Machine-learning estimates, not calculations

When the Ba–N complex (Ba$_{\mathrm{Si}}$–N$_{\mathrm{O}}$) in sinoite (disilicon dinitride oxide) is calculated with ML-estimated HSE06 (remark: shallow levels aren't counted), the transition level ε(0/+) measured from the VBM is 1.29 eV.
We ran ML-estimated HSE06 on Sn on Si's site next to interstitial Mn in zinc-blende SiGe [F-43m] (an ordered alloy) (remark: shallow levels aren't counted) and found that its transition level ε(0/+) measured from the VBM is 0.83 eV.
We ran estimated r2SCAN on interstitial As diffusion in β-gallia (q = -1) and found that its migration barrier is 0.51 eV.
We ran ML-estimated HSE06 on the N–Ta complex (N$_{\mathrm{O}}$–Ta$_{\mathrm{Cu}}$) in Cu$_2$O (dicopper oxide) [Pn$\bar{3}$m, cubic] (remark: shallow levels aren't counted) and found that its transition level ε(0/+) measured from the VBM is 1.93 eV.
We ran surrogate HSE06 on the S–Li complex (S$_{\mathrm{N}}$–Li$_{\mathrm{i}}$) in wurtzite gallium(III) nitride [P6$_3$mc, hexagonal] and found that its pairing energy (energy released on pairing) for S$_{\mathrm{N}}^{+}$ + Li$_{\mathrm{i}}^{+}$ -> (S$_{\mathrm{N}}$–Li$_{\mathrm{i}}$)$^{2+}$ is -0.42 eV.
When the C–F complex (C$_{\mathrm{O}}$–F$_{\mathrm{i}}$) in C-type scandium(III) oxide is calculated with surrogate HSE06, the pairing energy (energy released on pairing) for C$_{\mathrm{O}}^{2-}$ + F$_{\mathrm{i}}^{-}$ -> (C$_{\mathrm{O}}$–F$_{\mathrm{i}}$)$^{3-}$ is -0.25 eV.
When W on Hf's site next to interstitial Na in monoclinic HfO2 [P21/c] is calculated with ML-predicted HSE06, the pairing energy (energy released on pairing) for W$_{\mathrm{Hf}}^{-}$ + Na$_{\mathrm{i}}^{-}$ -> (W$_{\mathrm{Hf}}$–Na$_{\mathrm{i}}$)$^{2-}$ is 1.2 eV.
We ran ML-HSE06 on the complex formed by B substituting for Si and vanadium substituting for C in 4H-carborundum [P6$_3$mc, hexagonal] (remark: shallow levels aren't counted) and found that its transition level ε(0/+) measured from the VBM is 0.77 eV.
When C on F's site next to In on Ca's site in CaF2 [Fm-3m] is calculated with ML-estimated HSE06 (remark: shallow levels aren't counted), the transition level ε(+/2+) measured from the VBM is 4.02 eV.
When interstitial Te diffusion in tetragonal strontium titanium oxide (q = 0) is calculated with ML-r2SCAN, the migration barrier is 1.16 eV.
When diffusion of Si-site Na via Si vacancies in diamond-cubic elemental silicon (q = -1) is calculated with ML-r2SCAN, the migration barrier is 2.48 eV.
When the Sb–Na complex (Sb$_{\mathrm{Si}}$–Na$_{\mathrm{i}}$) in hafnon (hafnium orthosilicate) is calculated with surrogate HSE06, the pairing energy (energy released on pairing) for Sb$_{\mathrm{Si}}^{-}$ + Na$_{\mathrm{i}}^{-}$ -> (Sb$_{\mathrm{Si}}$–Na$_{\mathrm{i}}$)$^{2-}$ is 1.29 eV.
We ran ML-predicted HSE06 on S on Ge's site next to interstitial O in diamond-cubic Ge [Fd-3m] (remark: shallow levels aren't counted) and found that its transition level ε(+/2+) measured from the VBM is 0.28 eV.
We ran ML-HSE06 on the K–Li complex (K$_{\mathrm{Ga}}$–Li$_{\mathrm{Zn}}$) in InGaZnO$_4$ (indium gallium zinc oxide) [P2/m, monoclinic] (an ordered alloy) (remark: shallow levels aren't counted) and found that its transition level ε(2−/−) measured from the VBM is 1.56 eV.
When the Sr–F complex (Sr$_{\mathrm{Hf}}$–F$_{\mathrm{i}}$) in ordered Hf$_{0.5}$Zr$_{0.5}$O$_2$ [Pc, monoclinic] (an ordered alloy) is calculated with ML-predicted HSE06, the pairing energy (energy released on pairing) for Sr$_{\mathrm{Hf}}^{0}$ + F$_{\mathrm{i}}^{0}$ -> (Sr$_{\mathrm{Hf}}$–F$_{\mathrm{i}}$)$^{0}$ is 1.48 eV.
We ran ML-r2SCAN on interstitial Hf diffusion in zinc-blende ZnTe (q = +3) and found that its migration barrier is 1.6 eV.